glassy B60Si19W21 (ρ = 2.272 g/cm³); ML-r2SCAN+rVV10 (remark: a learned potential made the glass); Young's modulus: 226 GPa
Nb5N6 (No. 193), (10-11) surface plane; ML-DFT (r2SCAN); work function: 3.77 eV